# Values estimated by a neural network (not calculations)

With ML-r²SCAN, we obtain for crystalline MoN/a-HfSiO4 (remark: a learned potential made the glass; this method failed a lab check) an effective work function of 4.4 eV.
With ML-r²SCAN, we obtain for largely disordered Y/a-Al2O3, with 2 O/nm² at the interface (remark: a learned potential made the glass; this method failed a lab check) an effective work function of 3.3 eV.